Estimates for ideal, clean interfaces

At the estimated r²SCAN+rVV10 level, rhombohedral barium hexafluorogermanate (10-10)/hexagonal copper(I) iodide (10-10) shows a work of separation of 0.2 J/m².
At the estimated r²SCAN+rVV10 level, tetragonal zirconium trialuminide (001)/orthorhombic platinum monogermanide (001) shows a work of separation of 2.5 J/m².
According to estimated r²SCAN+rVV10, tungsten (111) (Im-3m)/tetragonal praseodymium oxytelluride (103) (remark: this method failed a lab check: work of separation) has a work of separation of 2 J/m².
At the estimated r²SCAN+rVV10 level, rhombohedral bismuth (0001)/cubic Co2MnAl (111) shows a work of separation of 1.8 J/m².
According to estimated r²SCAN+rVV10, tetragonal SrGa4 (101)/orthorhombic zirconium disilicide (021) has a work of separation of 1.8 J/m².
According to estimated r²SCAN+rVV10, cubic ScNi2 (100)/cubic HfMo2 (100) has a work of separation of 4.4 J/m².
At the estimated r²SCAN+rVV10 level, orthorhombic dicobalt silicide (001)/cubic gold (110) shows a work of separation of 2.9 J/m².
According to estimated r²SCAN+rVV10, Sb(0001) on Ta-ended TaN(10−12) (tungsten carbide structure) (remark: this method has passed no lab check, and failed one on pairs that react) has a work of separation of 2.4 J/m².
According to estimated r²SCAN+rVV10, P63/mmc PtSb(10-10) on P63/mmc Cr2AlC(10-10) has a work of separation of 1.5 J/m².
At the estimated r²SCAN+rVV10 level, the titanium (0001)/rock salt-structured tantalum carbide (110) interface (remark: this method has passed no lab check, and failed one on pairs that react) shows a work of separation of 5.8 J/m².
According to estimated r²SCAN+rVV10, cubic nickel oxide (100)/hexagonal YCuO2 (11-20) has a work of separation of 1.4 J/m².
At the estimated r²SCAN+rVV10 level, Pm-3m LaMg(110) on P21/m Pt6Si5(001) shows a work of separation of 3.4 J/m².